Compound; Symmetry; Method; Predicted Eg [eV]
tetragonal Cs2AgCl7; I4/mmm; ML-DFT-HSE06; 1.6
trigonal KZnGaP2; P3m1; ML-DFT-HSE06; 1.0
hexagonal ZrCd2InGe22S27; P-6m2; ML-DFT-HSE06; 0.0
monoclinic Sc14VPd7O9; C2/m; ML-DFT-HSE06; 0.0
orthorhombic RbLaSiO4; P2_12_12_1; ML-DFT-HSE06; 6.5
cubic PdGa2; Pa-3; ML-DFT-HSE06; 0.0
monoclinic La3MnBi6Pd3Pt; C2/m; ML-DFT-HSE06; 0.0
monoclinic Ga3SnSe4; C2/m; ML-DFT-HSE06; 1.6
Ra2Cu2O5; Pna21; ML-DFT-HSE06; 2.7
monoclinic Ba2La2O5; C2/m; ML-HSE06 with spin-orbit coupling; 4.2
monoclinic Y3Ag2Ge4; C2/m; ML-DFT-HSE06; 0.0
monoclinic Zn3As2TeO10; P2_1/c; ML-DFT-HSE06; 4.7
orthorhombic NaCo2Al8Si2; Cmcm; ML-DFT-HSE06; 0.0
hexagonal Ta2Ti3Nb2N8; P-6; ML-DFT-HSE06; 0.0
Ra2LuAmO6; Fm-3m; ML-DFT-HSE06; 3.0
monoclinic Ta4Ni3AgSn4; P2_1/c; ML-DD-r²SCANH with spin-orbit coupling; 0.4
trigonal Ta4SiC3N12; P321; ML-evGW0; 2.8
YRu2H6; Fd-3m; ML-DFT-HSE06; 0.0
orthorhombic Sc3GaTe6; Cmc2_1; ML-DFT-HSE06; 1.0
monoclinic CaGa2SiO6; Cc; ML-DFT-HSE06; 5.3
Hf2YCo3O8; P4/mmm; ML-DFT-HSE06; 2.2
tetragonal Sr3Gd2Si5CO18; I4_1/acd; ML-DFT-HSE06; 6.3
monoclinic Cs2Sc2B2SeO10; P2/c; ML-G0W0 with spin-orbit coupling; 5.1
LiBi3Ir2Ru2O18; Cmmm; ML-HSE06 with spin-orbit coupling; 0.2